Estimates for ideal, clean interfaces

Task: estimate the ML-predicted r2SCAN+rVV10 result for Pm-3m Ba3SnO(100) on Im-3m Ta(110).
Answer: work of separation W_sep 1.9 J/m2

Q: What does ML-predicted r2SCAN+rVV10 give for matlockite-type barium hydride chloride (001) covered by face-centered cubic actinium (110) (remark: this method failed a lab check: work of separation)?
A: The work of separation W_sep is 0.33 J/m2.

Task: estimate the ML-predicted r2SCAN+rVV10 result for hexagonal AuSn (0001) covered by CaCu5-type YCo5 (0001).
Answer: work of separation W_sep 3.12 J/m2

Task: estimate the ML-predicted r2SCAN+rVV10 result for lead (001) deposited on Mo-terminated trimolybdenum silicide (001) (A15 structure) (remark: this method has passed no lab check, and failed one on pairs that react).
Answer: work of separation W_sep 1.98 J/m2

Task: estimate the ML-predicted r2SCAN+rVV10 result for monoclinic Nb6C5 (110) covered by TiAl3-type NbGa3 (101).
Answer: work of separation W_sep 3.22 J/m2

Q: What does ML-predicted r2SCAN+rVV10 give for Pnma LaInO3(001) on F-43m ZnTe(110)?
A: The work of separation W_sep is 1.12 J/m2.

Task: estimate the ML-predicted r2SCAN+rVV10 result for orthorhombic Ir2Si (001) covered by tetragonal VNi3 (101).
Answer: work of separation W_sep 5.62 J/m2

Q: What does ML-predicted r2SCAN+rVV10 give for body-centered cubic tungsten (110) covered by B2 PrHg (100)?
A: The work of separation W_sep is 3.21 J/m2.

Task: estimate the ML-predicted r2SCAN+rVV10 result for Immm RbO(011) on Pca21 HfO2(210).
Answer: work of separation W_sep 1.4 J/m2

Q: What does ML-predicted r2SCAN+rVV10 give for I4/mmm La2BiO2(101) on Pm-3m TiRu(111)?
A: The work of separation W_sep is 2.59 J/m2.

Q: What does ML-predicted r2SCAN+rVV10 give for Fm-3m Co2MnSn(111) on P-4m2 AlGaAs2(100) [zincblende (110)] (remark: this method failed a lab check: work of separation)?
A: The work of separation W_sep is 2.79 J/m2.

Task: estimate the ML-predicted r2SCAN+rVV10 result for zirconium (0001) deposited on lanthanum scandate (010) (orthorhombic perovskite structure) (remark: this method failed a lab check: a work of adhesion's change between two substrates).
Answer: work of separation W_sep 2.16 J/m2

Task: estimate the ML-predicted r2SCAN+rVV10 result for Rh(111) on YB-ended YB2(11−21) (aluminium diboride structure) (remark: this method has passed no lab check, and failed one on pairs that react).
Answer: work of separation W_sep 4.77 J/m2

Q: What does ML-predicted r2SCAN+rVV10 give for Pm-3m LiTl(110) on Fm-3m Co2FeAl(110)?
A: The work of separation W_sep is 2.01 J/m2.

Q: What does ML-predicted r2SCAN+rVV10 give for P4132 Nb3Al2C(110) on Fm-3m Rb2TeCl6(110) (remark: this method failed a lab check: work of separation)?
A: The work of separation W_sep is 2.06 J/m2.

Task: estimate the ML-predicted r2SCAN+rVV10 result for hexagonal gallium nitride (10-10) covered by tetragonal InPS4 (100).
Answer: work of separation W_sep 0.59 J/m2

Task: estimate the ML-predicted r2SCAN+rVV10 result for P6/mmm YCu5(10-10) on P63/mmc MoS2(0001) (remark: this method failed a lab check: work of separation).
Answer: work of separation W_sep 1.42 J/m2

Q: What does ML-predicted r2SCAN+rVV10 give for Co2Si-type dinickel germanide (001) covered by tetragonal molybdenum dioxide (001)?
A: The work of separation W_sep is 2.25 J/m2.

Q: What does ML-predicted r2SCAN+rVV10 give for cubic sodium chloride (100) covered by rhombohedral KNdS2 (10-11)?
A: The work of separation W_sep is 0.27 J/m2.

Q: What does ML-predicted r2SCAN+rVV10 give for cubic ruthenium aluminide (100) covered by rhombohedral bismuth (0001)?
A: The work of separation W_sep is 2.79 J/m2.

Q: What does ML-predicted r2SCAN+rVV10 give for Pm-3m Ti3InN(111) on Fm-3m Al(111)?
A: The work of separation W_sep is 2.95 J/m2.

Task: estimate the ML-predicted r2SCAN+rVV10 result for fcc copper (100) covered by cubic cobalt disilicide (110).
Answer: work of separation W_sep 3.29 J/m2

Task: estimate the ML-predicted r2SCAN+rVV10 result for rhombohedral arsenic (0001) covered by rhombohedral antimony (0001).
Answer: work of separation W_sep 0.33 J/m2

Q: What does ML-predicted r2SCAN+rVV10 give for CuZn (110) deposited on tungsten monoboride (110) (α-MoB structure) (remark: this method has passed no lab check, and failed one on pairs that react)?
A: The work of separation W_sep is 2.94 J/m2.